ML-r2SCAN meta-GGA gives CaY8Zr3Al12As12 (Cm, No. 8) an interband contribution to ε_2 at 1.5 eV of 18.2.
ML-r2SCAN meta-GGA predicts that Zr2Ni3W (R-3m, No. 166) has an interband contribution to ε_2 at 1.5 eV of 31.8.
ML-r2SCAN meta-GGA predicts that La2Zr3Ge2 (Pc) has an interband contribution to ε_2 at 1.5 eV of 24.5.
ML-r2SCAN meta-GGA predicts that Ca2Pd5As2 (P4/mmm, No. 123) has an interband contribution to ε_2 at 1.5 eV of 23.7.
ML-r2SCAN meta-GGA gives Ti4VO (I4_1md, No. 109) an interband contribution to ε_2 at 1.5 eV of 28.0.
ML-r2SCAN meta-GGA predicts that PtAu3 (Pm-3m) has an interband contribution to ε_2 at 1.5 eV of 17.9.
ML-r2SCAN meta-GGA gives Sb2AgIn (Pmmn) an interband contribution to ε_2 at 1.5 eV of 31.2.
ML-r2SCAN meta-GGA predicts that CoAgGa2 (Fm-3m, No. 225) has an interband contribution to ε_2 at 1.5 eV of 23.6.
ML-r2SCAN meta-GGA gives CaYH12 (P4/mmm, No. 123) an interband contribution to ε_2 at 1.5 eV of 0.84.
ML-r²SCAN+rVV10 gives BaMn3Ag4Se11 (P-31m, No. 162) an interband contribution to ε_2 at 1.5 eV of 9.3.
ML-r2SCAN meta-GGA gives Ba2Sr3InGa5 (P-6m2, No. 187) an interband contribution to ε_2 at 1.5 eV of 20.9.
ML-r2SCAN meta-GGA gives In2MoFe5B2 (Amm2) an interband contribution to ε_2 at 1.5 eV of 28.3.
ML-r2SCAN meta-GGA predicts that Pd9AuIn2 (P4/mmm) has an interband contribution to ε_2 at 1.5 eV of 24.2.
ML-r2SCAN meta-GGA predicts that La2Pt2Zn15 (R-3m, No. 166) has an interband contribution to ε_2 at 1.5 eV of 28.5.
ML-r2SCAN meta-GGA predicts that Pr2Mn2Co15 (R-3m, No. 166) has an interband contribution to ε_2 at 1.5 eV of 29.4.
ML-r2SCAN meta-GGA predicts that MgAl3Pt3 (P2/m, No. 10) has an interband contribution to ε_2 at 1.5 eV of 17.2.